Learned estimates of DFT results for real and hypothetical materials.

crystal & functional & remark & work per unit area to separate the interface without relaxation [J/m^2] \\
\hline
crystalline HfNbN2 on amorphous Al2O3 & ML-DFT-r2SCAN & a learned potential made the glass & 0.92 \\
IrSc on amorphous ZrO2 with 2 O/nm² between them & ML-DFT-r2SCAN & a learned potential made the glass & 4.43 \\